Machine-learning estimates for materials that may not exist (not first-principles results).

Calculations on a cubic CdS(110)/ZrSe2(0001) junction with ML-r2SCAN+rVV10 (remark: this method failed a lab check) yield a work of separation of 0.24 J/m². Calculations on a cubic CdS(110)/ScVO4(100) junction with ML-r2SCAN+rVV10 (remark: this method failed a lab check) yield a work of separation of 0.54 J/m². Calculations on a Nb3Sn(110)/WSe2(0001) junction with ML-r2SCAN+rVV10 (remark: this method failed a lab check) yield a work of separation of 1.51 J/m². With ML-r2SCAN+rVV10, we obtain for a PbTe(100)/cubic TaN(100) junction (remark: this method failed a lab check) a work of separation of 0.96 J/m².